Formula & Space group & Method & Average hole effective mass [m_0] \\
\hline
Co1 O4 Te1 & #14 & ML-r²SCAN+rVV10, averaged at 300 K & 9 \\